NiVZr [P21/m] was studied in ML-DFT (r2SCAN), where its cohesive energy per atom equals 5.24 eV atom⁻¹.

Cl6PbTh [P-31c] was studied in ML-r2SCAN+rVV10, where its cohesive energy per atom equals 4.25 eV atom⁻¹.

Within ML-DFT (r2SCAN), AlPtSrYb [Pnma] is found to have a cohesive energy per atom of 4.07 eV atom⁻¹.

O7Sn2Tl2 [C2/m] was studied in ML-DFT (r2SCAN), where its cohesive energy per atom equals 4.03 eV atom⁻¹.